A fitted model's guesses for possibly hypothetical materials (not first-principles results)

- Ir2Ru7Au2S16O3 (Amm2): ML-HSE06 hybrid DFT predicted band gap 0.14 eV
- K2BaHgSb2 (Pmc2_1): ML-G0W0 with spin-orbit coupling predicted band gap 0.57 eV
- Zn3Ga2S6 (P3m1): ML-HSE06 hybrid DFT predicted band gap 1.00 eV
- NbNi2As3 (P-3m1): ML-GW (G0W0 from HSE06) predicted band gap 0.08 eV
- Sr7Ag8Mg(AsO4)8 (P1): ML-HSE06 hybrid DFT predicted band gap 3.01 eV
- Ba2MoO4 (Pnma): ML-HSE06 hybrid DFT predicted band gap 1.59 eV
- CaLaNiO4 (I4mm): ML-HSE06 hybrid DFT predicted band gap 0.00 eV
- Tl2Ag5In5(WO4)12 (P2/m): ML-HSE06 hybrid DFT predicted band gap 2.35 eV
- Na6Zn2Si2Ni7O16 (P-1): ML-HSE06 hybrid DFT predicted band gap 4.23 eV
- Na2PbVCl6 (R3): ML-HSE06 hybrid DFT predicted band gap 3.75 eV
- IrSnTe (Pmn21): ML-HSE06 hybrid DFT predicted band gap 0.00 eV
- FrRa2Cd2F9 (R3m): ML-HSE06 hybrid DFT predicted band gap 6.02 eV
- CaRh3GaSn (P-6m2): ML-HSE06 hybrid DFT predicted band gap 0.00 eV
- NH4HgPO4·6H2O (Pmn2_1): ML-HSE06 hybrid DFT predicted band gap 4.66 eV
- ZnBrNO6 (R3): ML-HSE06 hybrid DFT predicted band gap 4.33 eV
- Ge2Cu(HSeO3)2(SeO3)2 (P-1): ML-HSE06 hybrid DFT predicted band gap 4.19 eV
- Nb3C (P2_1/m): ML-HSE06 hybrid DFT predicted band gap 0.00 eV
- NaMg2Al6VSi6O19(BO3)3(OCs)3 (Cm): ML-HSE06 hybrid DFT predicted band gap 3.88 eV
- Mg2CaF6 (Pnnm): ML-DD-r²SCANH with spin-orbit coupling predicted band gap 11.26 eV
- Sr9Ca3P8S32 (P2/c): ML-HSE06 hybrid DFT predicted band gap 3.41 eV
- Ca2PdGeO6 (P2_1/c): ML-HSE06 hybrid DFT predicted band gap 2.18 eV
- NaLuO3 (Pnma): ML-HSE06 hybrid DFT predicted band gap 5.02 eV
- Ba8Ti3Nb4O24 (P-3m1): ML-HSE06 hybrid DFT predicted band gap 3.71 eV
- SrAlGeBO6 (P2_1/c): an ML model of an optimally tuned hybrid with spin-orbit coupling predicted band gap 7.63 eV
- RuVO3 (P2_1/m): ML-HSE06 hybrid DFT predicted band gap 0.59 eV
- Bi2OS3 (R3): ML-HSE06 hybrid DFT predicted band gap 1.59 eV
- Tm4N3Ga (R-3m): ML-HSE06 hybrid DFT (remark: 4f levels left out) predicted band gap 0.00 eV
- Mg9Si2Te12 (P6mm): ML-HSE06 hybrid DFT predicted band gap 1.44 eV
- Sr3InAs3 (Pnma): ML-HSE06 hybrid DFT predicted band gap 1.12 eV
- SnP4PbN7O (P-1): ML-HSE06 hybrid DFT predicted band gap 2.40 eV
- C14H8Ag2N8 (P-1): ML-HSE06 hybrid DFT predicted band gap 3.50 eV
- Cs3Rb4TlPd4S8 (Cmme): ML-G0W0 with spin-orbit coupling predicted band gap 2.12 eV